Output of a DFT surrogate for known or invented materials (not simulated directly).

U3B2N4 (Immm) by ML-DFT-r2SCAN => ωp 1.53 eV
ZnSc3GeN5 (P21), temperature: 300 by ML-DFT-r2SCAN => isotopically pure average lattice thermal conductivity at 300 K (r2SCAN, BTE) 12.3 W/m·K
LaMg6ScZn7Rh2 (I4/mmm) by ML-DFT-r2SCAN => shear modulus G 41.2 GPa
Ca(001) on YF3(010) (β-YF3 structure) by ML-r2SCAN+rVV10 (remark: this method failed a lab check) => work of separation W_sep 0.49 J m⁻²
In0.5625Al0.4375As0.1875P0.75Sb0.0625/HgMgS (6.25% Hg) heterojunction, strained to AlAs0.125P0.875 (001) by ML-HSE06+SOC (remark: this method failed a lab check) => CBO (Hg0.0625Mg0.9375S − In0.5625Al0.4375As0.1875P0.75Sb0.0625) 0.10 eV
Y in the Cu matrix (T = 400 K) by ML-DFT-r2SCAN => ΔG_seg at grain boundaries -1.47 eV
Pnma Pd3B(010) on C2/c CaAl4O7(110) by ML-r2SCAN+rVV10 with HSE06 band edges (remark: this method failed a lab check) => ΦBn 2.72 eV
(10-10)-oriented ordered Si0.5Ge0.5 surface (P63mc) by ML-DFT-r2SCAN => ionization potential (IP) 4.83 eV
CuTiVO6 (P21), neutral O vacancy, O-rich by ML-DFT-r2SCAN => defect formation energy 0.35 eV
(010)-oriented diarsenic tritelluride surface (Cm) by ML-DFT-r2SCAN => surface energy 0.25 J m⁻²
Li4Y4B2O13 (I-4), for T = 300 K by ML-DFT-r2SCAN => isotopically pure lattice thermal conductivity 3.01 W/m·K
BiNbSe4 (P-1) by ML-DFT-r2SCAN => optical dielectric constant calculated with r2SCAN 13.4